Properties predicted by machine learning for possibly hypothetical materials

We ran ML-r²SCAN on KPtSe2O9 (space group No. 2) and found that its plasma frequency is 0.72 eV.